Learned estimates of DFT results (not calculations):

According to ML-DFT (r2SCAN), rhombohedral Ca₄Zn₃Sn intermetallic [R3̄m] has an interband ε2 (3 eV) of 7.01.

According to ML-DFT (r2SCAN), tetragonal calcium iridium oxide Ca₃Ir₂O₇ [I4/mmm] has an interband ε2 (3 eV) of 2.05.

At the ML-DFT (r2SCAN) level, La4Ru3C5 [C2/m] shows an interband ε2 (3 eV) of 11.2.

According to ML-DFT (r2SCAN), rhombohedral La₉Y₄N₄O₇ [R3̄m] has an interband ε2 (3 eV) of 2.84.

At the ML-DFT (r2SCAN) level, tetragonal NiFe₄AuGa₂ intermetallic [P4/mmm] shows an interband ε2 (3 eV) of 11.7.

According to ML-DFT (r2SCAN), monoclinic Pd₅Tl₃ intermetallic [C2/c] has an interband ε2 (3 eV) of 10.3.

According to ML-DFT (r2SCAN), La5Au3 [Cmmm] has an interband ε2 (3 eV) of 5.55.

At the ML-DFT (r2SCAN) level, trigonal iridium aluminum platinum boride IrAl₃PtB [P3] shows an interband ε2 (3 eV) of 14.0.

At the ML-DFT (r2SCAN) level, tetragonal BaSc₄Al₅ intermetallic [P4/mmm] shows an interband ε2 (3 eV) of 12.4.

According to ML-DFT (r2SCAN), tetragonal Nb₄Ru₅Zn intermetallic [P4/mmm] has an interband ε2 (3 eV) of 30.3.

According to ML-DFT (r2SCAN), orthorhombic ScMo₂Ga intermetallic [Ama2] has an interband ε2 (3 eV) of 20.4.

According to ML-DFT (r2SCAN), trigonal Ba₂Zn₆Ga intermetallic [P3̄m1] has an interband ε2 (3 eV) of 10.3.

According to ML-DFT (r2SCAN), tetragonal SrCa₂LaPt intermetallic [P4/mmm] has an interband ε2 (3 eV) of 4.62.

According to ML-DFT (r2SCAN), monoclinic Sc₆Sb₂TeSe₃ [C2/m] has an interband ε2 (3 eV) of 8.1.

At the ML-DFT (r2SCAN) level, rhombohedral Ba₂MgAl₃VIn₄ [R3m] shows an interband ε2 (3 eV) of 15.8.

At the ML-DFT (r2SCAN) level, monoclinic Ta₃GaNi₆Mo₅ intermetallic [C2/m] shows an interband ε2 (3 eV) of 24.2.

According to ML-DFT (r2SCAN), tetragonal Ir₁₀Pd₃Rh₃ intermetallic [P4₂/nnm] has an interband ε2 (3 eV) of 16.1.

According to ML-r2SCAN+rVV10, orthorhombic calcium gallium bismuth antimonide Ca₄Ga₁₄Bi₇Sb₅ [Cmcm] has an interband ε2 (3 eV) of 21.7.

According to ML-DFT (r2SCAN), Ru2Rh5Pt5 [Pmmm] has an interband ε2 (3 eV) of 14.9.

According to ML-DFT (r2SCAN), orthorhombic lanthanum palladium gold germanide La₂PdAuGe₄ [Amm2] has an interband ε2 (3 eV) of 13.2.

At the ML-DFT (r2SCAN) level, SrIrZn2In [P4/mmm] shows an interband ε2 (3 eV) of 14.3.

At the ML-DFT (r2SCAN) level, hexagonal rhodium aluminum phosphide Rh₆Al₂P [P6̄2m] shows an interband ε2 (3 eV) of 13.7.

At the ML-DFT (r2SCAN) level, tetragonal La₅AlAu₄ intermetallic [P4/mmm] shows an interband ε2 (3 eV) of 5.95.

According to ML-DFT (r2SCAN), Sr2Zn8InAg8Au [P4/mmm] has an interband ε2 (3 eV) of 4.51.